ML-r²SCAN+rVV10 with HSE06 band edges predicts that P-3m1 SrMg2As2(10-11) on Fd-3m Ca2Ta2O7(110) has a valence band lineup (SrMg2As2 measured from Ca2Ta2O7) of 2.49 eV.